Machine-learning estimates, not calculations

crystal & method & remark & result \\
\hline
I41/amd Mo2N(001) on I4/mmm SrGa4(112) & estimated r²SCAN+rVV10 & - & separation work 2.71 J/m^2 \\
cubic LiZn (100) on a cubic Au (110) substrate & estimated r²SCAN+rVV10 & - & separation work 2.51 J/m^2 \\
cubic Ra (110) on a hexagonal TaB2 (0001) substrate & estimated r²SCAN+rVV10 & - & separation work 2.51 J/m^2 \\
orthorhombic CoB (210) on a tetragonal Pb2ZrTiO6 (110) [perovskite (100)] substrate & estimated r²SCAN+rVV10 & this method failed a lab check: work of separation & separation work 1.45 J/m^2 \\
tetragonal Pd4Se (100) on an orthorhombic Na2PtO2 (001) substrate & estimated r²SCAN+rVV10 & this method failed a lab check: work of separation & separation work 1.12 J/m^2 \\
P6/mmm NbAu2(11-20) on Fm-3m LaMg3(100) & estimated r²SCAN+rVV10 & - & separation work 2.65 J/m^2 \\
RuAl(110) on PdCoO2(01−11) (delafossite structure) & estimated r²SCAN+rVV10 & this method has passed no lab check, and failed one on pairs that react & ideal work of separation (W_sep) 2.95 J/m^2 \\
orthorhombic RuB2 (100) on a rhombohedral LaCuO2 (01-12) substrate & estimated r²SCAN+rVV10 & this method failed a lab check: work of separation & separation work 1.78 J/m^2 \\
cubic Li2S (110) on a rhombohedral BaTiO3 (11-20) substrate & estimated r²SCAN+rVV10 & - & separation work 1.24 J/m^2 \\
cubic ZrOS (110) on a cubic ZnSe (110) substrate & estimated r²SCAN+rVV10 & - & separation work 1.09 J/m^2 \\
trigonal TiSe2 (0001) on a cubic BeTe (100) substrate & estimated r²SCAN+rVV10 & this method failed a lab check: work of separation & separation work 0.4 J/m^2 \\
cubic LaMg2 (111) on a trigonal Li2CeN2 (0001) substrate & estimated r²SCAN+rVV10 & this method failed a lab check: work of separation & separation work 0.85 J/m^2 \\